formula & space group & case & method & remark & result \\
\hline
CrGa₄Ge(201) & Cm, no. 8 & - & ML-r²SCAN & - & electron work function 4.3 eV \\
Na₂TaNbN₄ & P2₁, no. 4 & - & ML-r²SCAN & - & hole effective mass m_h* 1.6 m₀ \\
K₃BeHgH₄Cl₃ & Cc, no. 9 & - & ML-r²SCAN & - & average electron effective mass 0.8 m₀ \\
interface of NaTaO₃ with KNbO₃ grown on LSAT(001) & - & - & an ML model of a dielectric-dependent hybrid + spin-orbit coupling & this method failed a lab check & CBO (KNbO₃ relative to NaTaO₃) -1.2 eV \\
Mg7Bi2TeH7Cl7O12 & P-1 & - & ML-r²SCAN+rVV10 & - & mean κ_lat at 300 K with no phonon–isotope scattering (r2SCAN phonon BTE) 1.9 W m-1 K-1 \\
amorphous SiO₂/HfO₂ gate stack with PoO_x dipole layer & - & - & ML-r²SCAN & a learned potential made the glass; this method failed a lab check; the HfO2 is largely crystalline & V_t shift -0.84 V \\
Na₂CaP₄O₁₂(101) & P4/nbm, no. 125 & - & ML-r²SCAN & - & IP 6.9 eV \\
ZnSn₃S₄(110) & Fm3̄m, no. 225 & - & ML-r²SCAN & - & surface formation energy 0.1 J/m2 \\
Cr₂Sb₉TeSe₈ & P2, no. 3 & - & ML-r²SCAN+rVV10 & - & plasma frequency ω_p 1.6 eV \\
Hf & P6₃/mmc, no. 194 & Ba at infinite dilution & ML-r²SCAN & - & ΔH_sol (elemental solute reference) 3.1 eV \\
P₁₂Ge₅ & P3̄m1, no. 164 & - & ML-r²SCAN & - & formation energy 0.0 eV per atom \\
MgAlInSiAs₄ & P3m1, no. 156 & - & ML-r²SCANh & - & predicted band-gap energy 1.0 eV \\